Estimates from a network trained on simulations for real and hypothetical materials (not simulated directly)

formula; symmetry; system; functional; surface energy [J/m²]
tetragonal BaCoGe2Ni (1 1 6); I-4m2; -; ML-r2SCAN; 0.9
Cu24Al7Se; Pm-3m; (100) surface; ML-r2SCAN; 1.5